Machine-learning estimates for materials that may not exist (not first-principles results).

a-Ni₅₂Si₃Ti₃₁W₁₄ was studied in ML-r²SCAN (remark: a learned potential made the glass), where its ΔE_form equals -0.18 eV/atom.